Estimated by a model fitted to DFT

[surrogate HSE06] Al2O3, interstitial I atom, q = -1, θ-phase: migration barrier = 1 eV
[estimated r2SCAN] ZnS [F-43m], As migration by the vacancy mechanism, zinc-blende, on S's site, paired with a vacancy of S, charge -1: energy barrier for diffusion (excluding formation) = 2.69 eV
[ML-estimated HSE06] wurtzite AlN, P occupying one Al site immediately neighbouring Hf at a site normally held by Al: complex binding energy, Hf_Al(-1) + P_Al(-2) → Hf_Al–P_Al(-3) = 1.77 eV
[ML-estimated HSE06] monoclinic ZrO2, C replacing a Zr atom next to substitutional Sc on the Zr sublattice (remark: shallow levels aren't counted): transition level above valence band (+1/0) = 0.8 eV
[ML-HSE06] wurtzite ZnO [P63mc], Re in place of one Zn atom paired with an O vacancy: complex binding energy, Re_Zn(+3) + v_O(+2) → Re_Zn–v_O(+5) = -2.5 eV
[ML-predicted HSE06] low quartz (SiO2), complex of lithium in place of one silicon atom and a Cu_i interstitial: equilibrium binding energy at mid-gap = 3.93 eV
[surrogate HSE06] rutile SnO2 [P42/mnm], substitutional Ba on the Sn site paired with Cu at an interstitial site at nearest-neighbour distance (remark: shallow levels aren't counted): transition level above valence band (0/-1) = 2.38 eV
[ML-estimated HSE06] germanium, one Be atom in place of a host Ge atom as a nearest neighbour of a single In atom replacing Ge: reaction energy gain for Be_Ge(-2) + In_Ge(-1) + 2 h⁺ → Be_Ge–In_Ge(-1) = 0.03 eV
[estimated HSE06] o-HfO2 [Pca21], Y_Hf-Hf_i pair: binding energy of the complex formed via Y_Hf(-1) + Hf_i(-2) → Y_Hf–Hf_i(-3) = 0.09 eV
[estimated HSE06] hexagonal GaN, complex of a Br_N substitution and rhenium on the gallium site (remark: shallow levels aren't counted): depth of the 0/-1 level below the CBM = 0 eV
[ML-predicted HSE06] zinc-blende ZnSe [F-43m], Sc_Zn-Si_Zn complex (remark: shallow levels aren't counted): transition level above valence band (+3/+1) = 1.6 eV
[ML-estimated HSE06] InGaZnO4 [P2/m], Be_Zn-Li_Ga pair, an ordered alloy (remark: shallow levels aren't counted): transition level above valence band (-1/-2) = 1.31 eV
[ML-HSE06] zinc-blende CdTe [F-43m], complex of a W_Cd substitution and a Fe atom at an interstitial site: charge-neutral pair binding energy = 0.35 eV
[ML-HSE06] hexagonal La2O3 [P-3m1], Cd on La's site next to interstitial vanadium (V, which isn't a vacancy) (remark: shallow levels aren't counted): charge-state transition level (+/0) under the CBM = 1.84 eV
[estimated HSE06] anatase TiO2, Br on interstitial sites in the +3 charge state: diffusion barrier = 1.32 eV
[ML-predicted HSE06] Hf0.5Zr0.5O2 in hafnia's polar orthorhombic form, with Hf and Zr in alternate (001) planes, Mg on Hf's site next to interstitial Cr: fixed-charge binding energy (q = -1) = 0.99 eV
[ML-estimated HSE06] GaP, Co on interstitial sites in charge state +1, zinc-blende: diffusion barrier = 0.73 eV
[ML-predicted HSE06] orthorhombic Si2N2O, Hf in place of one Si atom next to O substituting for N (remark: shallow levels aren't counted): energy of the +1/-1 transition above the valence band top = 4.24 eV
[estimated HSE06] C-type Sc2O3, complex of a Be_Sc substitution and interstitial sodium: binding energy, neutral complex from neutral partners = 5.5 eV
[ML-HSE06] C [Fd-3m], In_C substitution paired with tin in place of one carbon atom: pair binding energy at total charge 0 = -0.02 eV
[ML-predicted HSE06] 4H-SiC, Fe_i-N_i pair (remark: shallow levels aren't counted): +2/+1 ionization level above the VBM = 0.28 eV
[ML-r2SCAN] bixbyite In2O3, Re(In) diffusing via V(In) with charge +1: migration barrier = 3.27 eV
[ML-estimated HSE06] cubic Y2O3 [Ia-3], single Li atom replacing Y next to a vacancy on the Y sublattice: binding energy of the pair in charge state -1 = 1.49 eV
[ML-estimated r2SCAN] Si3N4, interstitial Bi with charge +1, β-phase: migration barrier = 0.12 eV